ML estimates (not first-principles results)

We ran ML-DFT-r2SCAN on Sc2MnZr3 (space group P63/mmc) and found that its Drude plasma energy ħΩ_p is 2.07 eV.
When the Zn (0001)/Ti2N (101) interface is calculated with ML-r2SCAN+rVV10 (remark: this method failed a lab check), the ideal work of separation (W_sep) is 2.59 J/m^2.